These calculated values have been blurred a little, so none is exact

monoclinic HfO2, N–Nb complex (N(O)–Nb(Hf)) by approximate DFT-HSE06 → transition level above valence band (+3/0) 1.07 eV
GaN, Al–F complex (Al(Ga)–F(i)) by approximate DFT-HSE06 (remark: Al_Ga–F_i can rearrange into a lower defect) → transition level above valence band (+1/-1) 1.1 eV
alpha-Al2O3 [R-3c], F on O's site next to N on O's site by approximate DFT-HSE06 → transition level above valence band (+3/+2) 0.59 eV
HfZrO4 [Pc], Al on Hf's site next to Si on Hf's site, an ordered alloy by approximate DFT-HSE06 (remark: the host may rearrange around Al_Hf–Si_Hf(+1)) → transition level above valence band (+1/0) 0.57 eV
Si, S–Ni complex (S(Si)–Ni(i)) by approximate DFT-HSE06 → transition level above valence band (+1/0) 0.71 eV
monoclinic ZrO2 [P21/c, No. 14], La–H complex (La(Zr)–H(i)) by approximate DFT-HSE06 → transition level above valence band (+1/0) 0.77 eV
c-BN, C–S complex (C(B)–S(N)) by approximate DFT-HSE06 (remark: C_B–S_N(0) can rearrange into a lower defect; C_B–S_N(-2) can rearrange into a lower defect; C_B–S_N(-2) has rearranged away from the named sites; C_B–S_N can rearrange into a lower defect) → transition level above valence band (0/-2) 5.56 eV